Task: estimate the ML-HSE06 result for K2Hf3Te6(Te2) in C2/m, no. 12.
Answer: static εr 16.8

Q: What does ML-r²SCAN give for CsCa2ScAs4O14 in P-31m, no. 162?
A: The static εr is 8.4.

Q: What does ML-r²SCAN give for Y7CdF23 in Pm?
A: The static εr is 10.5.

Task: estimate the ML-r²SCAN result for CaSbF7 in P-1, no. 2.
Answer: static εr 6.01

Task: estimate the ML-r2SCANh result for CsLaP4O12 in F-43m.
Answer: static εr 6.15

Task: estimate the ML-r2SCAN and HSE06 result for La2OsO6 in C2/c, no. 15.
Answer: static εr 19.7

Task: estimate the ML-r2SCAN and r2SCAN+rVV10 result for Sr2CuSbS5 in C2/c, no. 15.
Answer: static εr 18.8

Task: estimate the ML-r2SCAN and r2SCAN+rVV10 result for Hg3Bi2Se2Br4Cl4 in P21.
Answer: static εr 16.5

Task: estimate the ML-r2SCAN+U and HSE06 result for Fe9O10 in P-1, no. 2.
Answer: static εr 17.6

Q: What does ML-r²SCAN give for Ba10Ta2V3N15 in Cmc21, no. 36?
A: The static εr is 18.8.

Q: What does ML-r2SCAN+U and HSE06 give for Mg3CoO4 in I4/mmm?
A: The static εr is 10.6.

Task: estimate the ML-r2SCAN and r2SCAN+rVV10 result for RbBSe2 in R-3c.
Answer: static εr 6.18

Q: What does ML-r²SCAN give for Sr6ScSb(BiO3)6 in Fmmm?
A: The static εr is 39.3.

Task: estimate the ML-r²SCAN result for Bi10O12(TeO4)3 in C2, no. 5.
Answer: static εr 34.9

Q: What does ML-r²SCAN give for CsCaC2 in P-62m, no. 189?
A: The static εr is 11.5.

Task: estimate the ML-HSEsol result for MgZnGe2P4 in I-4.
Answer: static εr 10.8

Q: What does ML-r2SCAN+D4 give for NaPI4 in P2/m, no. 10?
A: The static εr is 15.2.

Q: What does ML-r2SCANh give for RaVN2 in Cmce, no. 64?
A: The static εr is 21.1.

Q: What does ML-r2SCAN0 give for Ba7SAl16O32 in P3?
A: The static εr is 9.8.

Q: What does ML-r²SCAN give for ordered CdSe0.75S0.25 in P63mc, no. 186?
A: The static εr is 9.6.

Task: estimate the ML-r²SCAN result for Bi3W2SbO12 in P1, no. 1.
Answer: static εr 44.0

Task: estimate the ML-r2SCANh result for Rb4HgHIrF12 in P-1.
Answer: static εr 6.05

Q: What does ML-r2SCANh give for ZnHgGe2P4 in I-4?
A: The static εr is 13.8.

Q: What does ML-r2SCAN and r2SCAN+rVV10 give for La6Pd3Se8S4 in R-3m, no. 166?
A: The static εr is 20.1.